Rough figures, taken from calculations and perturbed at random

We ran approximate HSE06 on interstitial sulfur diffusion in C (Fd-3m) (diamond-cubic, charge 0) and found that its activation energy for migration (in all three dimensions) is 4.06 eV.
When the Be_Ga-Mg_Ga pair in wurtzite GaN (P63mc) is calculated with approximate HSE06, the transition level above valence band (-1/-2) is 0.85 eV.
We ran approximate HSE06 on C substituting for S next to C replacing a S atom in bulk 2H-WS2 and found that its CBM-referenced depth of ε(-1/-2) is 1.14 eV.
We ran approximate HSE06 on the S_O-H_i complex in baddeleyite-type HfO2 (remark: a level of S_O–H_i may be missing) and found that its binding energy of the complex formed via S_O(+2) + H_i(+1) → S_O–H_i(+3) is -0.17 eV.